Machine-learning estimates, not calculations

MgO (space group Fm-3m), Be on Mg's site next to Na on Mg's site
functional: ML-predicted HSE06
remark: shallow levels aren't counted
ε(0/1+) − E$_v$: 0.13 eV